Output of a DFT surrogate for materials that may not exist:

With ML-r²SCAN, we obtain for Pd₇GeAs₂ (Pnma) a bulk modulus B_0 of 155 GPa.

With ML-r²SCAN, we obtain for CaZr₂Ni₂ (P4/mbm) a bulk modulus B_0 of 95 GPa.

With ML-r²SCAN, we obtain for Sc₅NiSi₃ (P6₃/mcm) a bulk modulus B_0 of 98 GPa.

With ML-r²SCAN, we obtain for ScTi3Al3Ga3Fe9 (P3) a bulk modulus B_0 of 124 GPa.

With ML-r²SCAN, we obtain for Zr₄Ti₄GeSb₃ (P-6) a bulk modulus B_0 of 124 GPa.

Calculations on CaCo₃Cu₂ (P-42₁m) with ML-r²SCAN yield a bulk modulus B_0 of 109 GPa.

Calculations on Y₄Pt₂Ag (R-3m) with ML-r²SCAN yield a bulk modulus B_0 of 83 GPa.

Calculations on Nb₂AgPdAuO₇ (Cm) with ML-r²SCAN yield a bulk modulus B_0 of 130 GPa.

Calculations on AgAlTeS (Cc) with ML-r2SCAN+rVV10 yield a bulk modulus B_0 of 58 GPa.

Calculations on C₁₂H₁₄N₂O (P-1) with ML-r²SCAN yield a bulk modulus B_0 of 12 GPa.

With ML-r²SCAN, we obtain for Ca₁₆S₇ (I-43m) a bulk modulus B_0 of 33 GPa.

Calculations on La₂Mg₃AlSiIr₃ (R3) with ML-r²SCAN yield a bulk modulus B_0 of 100 GPa.